Bi2 O12 Sc1 Te2 Tl1 in P-1
functional: ML-HSE
estimated band gap: 3.0 eV

C4 Ca2 Cu1 Na7 in Imm2
functional: ML-HSE
estimated band gap: 0.0 eV